Machine-learning estimates, not calculations

Compound  Space group  Case  Functional  Result
wurtzite GaN  -  one Cr atom in an interstitial position and the As-on-N substitution on neighbouring sites  ML-estimated HSE06  binding energy (positive if they attract) (As_N(0) + Cr_i(0) → As_N–Cr_i(0)) 0.4 eV
SiC  F-43m  0 state of F substituting Si and migrating via a Si vacancy, 3C  ML-estimated r2SCAN  long-range migration barrier 6.29 eV